Approximate values from a learned model for known or invented materials.

At the ML-r²SCAN level, the (0 0 1) facet of CeNH [P4/nmm] shows an ionization potential (IP) of 4.32 eV.
According to ML-r2SCAN+rVV10, the (134̄1) facet of Bi₂Se₂S [R3̄m] has an ionization potential (IP) of 5.35 eV.
According to ML-r2SCAN+U+rVV10, the (0 0 1) facet of Ga₂ZnO₄ [Imma] has an ionization potential (IP) of 8.10 eV.
At the ML-r²SCAN level, the (100) surface of Ag2Zn2(SeO4)3 [P213] shows an ionization potential (IP) of 6.96 eV.